Estimated by a model fitted to DFT

a film of TbHg(111) on W2C(010) was studied in ML-predicted r²SCAN+rVV10, where its separation work equals 3.85 J/m2.
P4mm BaTiO3(100) on Fd-3m Si(110) was studied in ML-predicted r²SCAN+rVV10, where its separation work equals 1.74 J/m2.
Within ML-predicted r²SCAN+rVV10, a film of ZnSiAs2(110) on CrSi2(10-10) is found to have a separation work of 1.79 J/m2.
Within ML-predicted r²SCAN+rVV10, Pnma GeS(100) on R3c LiNbO3(11-20) is found to have a separation work of 0.29 J/m2.
a film of VB(010) on Mn2Au(001) was studied in ML-predicted r²SCAN+rVV10, where its separation work equals 4.4 J/m2.
Pnma Cs2S(001) on R-3m KHoS2(10-14) was studied in ML-predicted r²SCAN+rVV10, where its separation work equals 0.43 J/m2.
a film of ThRh3(110) on BiFeO3(11-20) was studied in ML-predicted r²SCAN+rVV10 (remark: this method failed a lab check: work of separation), where its separation work equals 3.63 J/m2.
Within ML-predicted r²SCAN+rVV10, P21 HfZrO4(001) [ferroelectric hafnia (100)] on Fm-3m RbI(100) is found to have a separation work of 0.47 J/m2.
a film of FeRh(100) on V3Ge(100) was studied in ML-predicted r²SCAN+rVV10, where its separation work equals 4.36 J/m2.
a film of Fe(100) on tetragonal MoO2(100) was studied in ML-predicted r²SCAN+rVV10, where its separation work equals 2.08 J/m2.
a film of TbMg(100) on TmIn3(110) was studied in ML-predicted r²SCAN+rVV10, where its separation work equals 2.33 J/m2.
Pm-3m BaMoO3(100) on P21/m ZrTe3(001) was studied in ML-predicted r²SCAN+rVV10, where its separation work equals 1.16 J/m2.